At the ML-r2SCAN meta-GGA level, non-crystalline Ge19As62Sb19 (at.%) (remark: a learned potential made the glass) shows a static dielectric constant of 22.8.
According to ML-r2SCAN meta-GGA, non-crystalline SnO2–SiO2–ZnO–In2O3 (44.3 mol% SnO2, 30.3 mol% SiO2, 17.3 mol% ZnO, 8.1 mol% In2O3) (remark: a learned potential made the glass) has a static dielectric constant of 11.3.
At the ML-r2SCAN meta-GGA level, amorphous B42Y27Si18Al13 oxynitride with 5% N (remark: a learned potential made the glass) shows a static dielectric constant of 8.4.
According to ML-r2SCAN meta-GGA, non-crystalline In2O3–SiO2–SnO2 (43.9 mol% In2O3, 33.1 mol% SiO2, 23 mol% SnO2) (remark: a learned potential made the glass) has a static dielectric constant of 12.9.